Estimated by a model fitted to DFT

1. TiRe(110) grown on SrHg(110): surrogate r²SCAN+rVV10 interfacial work of separation 2.34 J/m²
2. Mg3Sb2(10-11) grown on Sr4As2O(110): surrogate r²SCAN+rVV10 interfacial work of separation 1.07 J/m²